Approximate values: calculated results with some random noise added.

The approximate HSE06 + spin-orbit coupling functional places the valence-band offset (Al₀.₆₂₅Ga₀.₃₇₅As₀.₃₇₅P₀.₆₂₅ minus In₀.₂₅Ga₀.₇₅As₀.₂₅P₀.₇₅) for the interface of Al₀.₆₂₅Ga₀.₃₇₅As₀.₃₇₅P₀.₆₂₅ with In₀.₂₅Ga₀.₇₅As₀.₂₅P₀.₇₅ (substrate: GaP(110)) at about -0.3 eV.
The approximate dielectric-dependent hybrid + spin-orbit coupling number for the valence-band offset (β-Al₀.₅In₀.₅GaO₃ minus β-Al₀.₂₅Ga₁.₇₅O₃) of the interface of β-Al₀.₅In₀.₅GaO₃ with β-(Al₀.₁₂₅Ga₀.₈₇₅)₂O₃ (substrate: β-Al₀.₂₅Ga₁.₇₅O₃(001)) (remark: this method failed a lab check: barrier for holes) is 0.33 eV.
In the case of the interface of AlGaAs (Al content 75%) with In₀.₁₈₇₅Ga₀.₈₁₂₅As₀.₅₆₂₅P₀.₄₃₇₅ (substrate: GaAs(001)), the valence-band offset (Al₀.₇₅Ga₀.₂₅As minus In₀.₁₈₇₅Ga₀.₈₁₂₅As₀.₅₆₂₅P₀.₄₃₇₅) from approximate HSE06 + spin-orbit coupling is -0.21 eV.
For a system consisting of the interface of Ba₀.₅Pb₀.₅ZrO₃ with SrSnO₃ (substrate: BaSnO₃(001)), the approximate dielectric-dependent hybrid + spin-orbit coupling valence-band offset (Ba₀.₅Pb₀.₅ZrO₃ minus SrSnO₃) is 1.14 eV.
Next is In0.6875Al0.3125As/AlAs0.625Sb0.375 on In0.5625Ga0.4375As(001), where approximate HSE06 + spin-orbit coupling puts the valence-band offset (In₀.₆₈₇₅Al₀.₃₁₂₅As minus AlAs₀.₆₂₅Sb₀.₃₇₅) at about -0.14 eV.
The value we adopt for the approximate HSE06 + spin-orbit coupling valence-band offset (Cd₀.₂₅Mg₀.₇₅S₀.₆₂₅Te₀.₃₇₅ minus ZnSe₀.₁₂₅Te₀.₈₇₅) of the interface of Cd₀.₂₅Mg₀.₇₅S₀.₆₂₅Te₀.₃₇₅ with ZnSeTe (Te content 87.5%) (substrate: GaSb(001)) is -0.80 eV.
System: the interface of ZnSeTe (Te content 6.25%) with MgS (substrate: GaAs(001)); functional: approximate HSE06 + spin-orbit coupling; valence-band offset (ZnSe₀.₉₃₇₅Te₀.₀₆₂₅ minus MgS): about 1.72 eV.
